Surrogate-model predictions for possibly hypothetical materials (not calculations).

| compound | space group | case | functional | remark | transition level above valence band (+1/0) [eV] |
|---|---|---|---|---|---|
| GaScCu<sub>2</sub>O<sub>4</sub> | P-3m1 | vanadium atom occupying a Cu lattice site | ML-r2SCAN with HSE06 band edges | further charges may be stable | 1.86 |
| InP (indium phosphide) | P6<sub>3</sub>mc | point defect P<sub>In</sub> | ML-hybrid DFT (HSE06) | further charges may be stable | 1.01 |
| Sr<sub>2</sub>SnO<sub>4</sub> (strontium orthostannate) | Pbam | point defect Sn<sub>i</sub> | ML-r2SCAN with HSE06 band edges | further charges may be stable | 3.31 |
| HfZr2Ni4Sb4 | I-42m | P on Hf's site | ML-hybrid DFT (HSE06) | further charges may be stable | 0.69 |
| C6H4RbTiO3 | P21/c | H vacancy | ML-r2SCAN+rVV10 with HSE06 band edges | further charges may be stable | 1.40 |
| SiO<sub>2</sub> (silica) | I-42d | point defect C<sub>O</sub> | ML-r2SCAN with HSE06 band edges | further charges may be stable | 1.79 |
| Ca<sub>2</sub>SiSe<sub>4</sub> | Pnma | point defect Br<sub>Se</sub> | ML-r2SCAN+rVV10 with HSE06 band edges | further charges may be stable | 2.31 |
| PbSe<sub>3</sub> | P2<sub>1</sub>/m | point defect Se<sub>i</sub> | ML-r2SCAN+rVV10 with HSE06 band edges | further charges may be stable | 0.17 |
| InSbO4 | P21/c | Ni on In's site | ML-r2SCAN with HSE06 band edges | further charges may be stable | 0.90 |
| Li<sub>3</sub>CN<sub>2</sub> | P2<sub>1</sub>/c | point defect N<sub>i</sub> | ML-hybrid DFT (HSE06) | further charges may be stable | 1.36 |
| RhPSe | P213 | I on Se's site | ML-r2SCAN with HSE06 band edges | further charges may be stable | 1.83 |
| Os<sub>2</sub>Si<sub>3</sub> (osmium sesquisilicide) | Pbcn | point defect As<sub>Si</sub> | ML-r2SCAN with HSE06 band edges | further charges may be stable | 1.41 |
| SrHf2O5 | P-1 | interstitial O | ML-hybrid DFT (HSE06) | further charges may be stable | 0.80 |
| ordered ZnGe<sub>0.5</sub>Si<sub>0.5</sub>P<sub>2</sub> | I-4 | point defect Cd<sub>Zn</sub> | ML-r2SCAN with HSE06 band edges | further charges may be stable | 0.01 |
| hexagonal β-copper(I) thiocyanate | - | point defect O<sub>N</sub> | ML-hybrid DFT (HSE06) | further charges may be stable | 0.66 |
| Sn<sub>3</sub>Ba<sub>2</sub>O<sub>8</sub> | C2/m | point defect Ti<sub>Sn</sub> | ML-hybrid DFT (HSE06) | further charges may be stable | 0.77 |